# Surrogate-model predictions for known or invented materials

## Li2LaGaSe3O5 (space group Cm)
ML-DFT-r2SCAN results
energy spacing of the two uppermost valence bands: 0.306 eV

## KCeF5 (space group Immm)
ML-DFT-r2SCAN results
energy spacing of the two uppermost valence bands: 0.067 eV

## RaCrO4 (space group I4_1/a)
ML-DFT-r2SCAN results
energy spacing of the two uppermost valence bands: 0.001 eV

## Li18AlIn2As9 (space group P4bm)
ML-DFT-r2SCAN results
energy spacing of the two uppermost valence bands: 0.005 eV

## CaC2O2N2H6I2 (space group P-1)
ML-r2SCAN+rVV10 results
energy spacing of the two uppermost valence bands: 0.065 eV

## Ca3Tm2O5Cl2 (space group I4/mmm)
ML-DFT-r2SCAN results
energy spacing of the two uppermost valence bands: 0.000 eV

## Li2BeGeO4 (space group Pc)
ML-DFT-r2SCAN results
energy spacing of the two uppermost valence bands: 0.005 eV

## C4H2KN3S4 (space group P21/c)
ML-r2SCAN+rVV10 results
energy spacing of the two uppermost valence bands: 0.000 eV

## CsAlSe2 (space group I-42d)
ML-DFT-r2SCAN results
energy spacing of the two uppermost valence bands: 0.139 eV

## Sn16H28N6O16U2 (space group P-1)
ML-r2SCAN+rVV10 results
energy spacing of the two uppermost valence bands: 0.182 eV

## Tl6H4N4S (space group R3m)
ML-r2SCAN+rVV10 results
energy spacing of the two uppermost valence bands: 0.049 eV

## Rb4CdP2Se8 (space group Ibam)
ML-r2SCAN+rVV10 results
energy spacing of the two uppermost valence bands: 0.005 eV

## Ba2GeBi2Ru2S8 (space group P4/mmm)
ML-r2SCAN+rVV10 results
energy spacing of the two uppermost valence bands: 0.013 eV

## K2LaScTe4 (space group P2/m)
ML-r2SCAN+rVV10 results
energy spacing of the two uppermost valence bands: 0.003 eV

## YCuMgO3 (space group P2_1/m)
ML-DFT-r2SCAN results
energy spacing of the two uppermost valence bands: 0.026 eV

## InBiO2Se (space group P2_1/m)
ML-DFT-r2SCAN results
energy spacing of the two uppermost valence bands: 0.217 eV

## Cd4Bi6MoO16 (space group I-43m)
ML-DFT-r2SCAN results
energy spacing of the two uppermost valence bands: 0.000 eV

## Mg4Se3S (space group R3m)
ML-DFT-r2SCAN results
energy spacing of the two uppermost valence bands: 0.001 eV

## CaB2N2H10 (space group C2)
ML-r2SCAN+rVV10 results
energy spacing of the two uppermost valence bands: 0.643 eV

## Rb2BeTe2 (space group Ibam)
ML-r2SCAN+rVV10 results
energy spacing of the two uppermost valence bands: 0.046 eV

## Cs7KY8Sn4S24 (space group P-1)
ML-r2SCAN+rVV10 results
energy spacing of the two uppermost valence bands: 0.005 eV

## LiH2PO4 (space group P21/c)
ML-DFT-r2SCAN results
energy spacing of the two uppermost valence bands: 0.001 eV

## AgYF4 (space group Cmmm)
ML-DFT-r2SCAN results
energy spacing of the two uppermost valence bands: 0.311 eV

## Li2CuP4O12 (space group I2_12_12_1)
ML-DFT-r2SCAN results
energy spacing of the two uppermost valence bands: 0.073 eV

## K2MnF6 (space group R-3)
ML-DFT-r2SCAN results
energy spacing of the two uppermost valence bands: 0.003 eV

## C6H12CuN2O8 (space group Fdd2)
ML-r2SCAN+rVV10 results
energy spacing of the two uppermost valence bands: 0.002 eV

## KCdF3 (space group Immm)
ML-DFT-r2SCAN results
energy spacing of the two uppermost valence bands: 0.115 eV

## Rb2K5O2Br3 (space group P-1)
ML-r2SCAN+rVV10 results
energy spacing of the two uppermost valence bands: 0.004 eV

## Fr2Rb9Na6Ag3F20 (space group R-3c)
ML-DFT-r2SCAN results
energy spacing of the two uppermost valence bands: 0.000 eV

## P21H17NO (space group P2_1)
ML-r2SCAN+rVV10 results
energy spacing of the two uppermost valence bands: 0.008 eV

## SrTiF6 (space group R-3m)
ML-DFT-r2SCAN results
energy spacing of the two uppermost valence bands: 0.296 eV

## MgAlF5 (space group P2_12_12_1)
ML-DFT-r2SCAN results
energy spacing of the two uppermost valence bands: 0.000 eV